At the ML-r2SCAN level, the (001) surface of SrLa4Mg2GeBi (C2/m) shows a WF of 2.6 eV.

According to ML-r2SCAN, BaNiAs (P6_3/mmc, No. 194) has an estimated energy gap of 0.0 eV.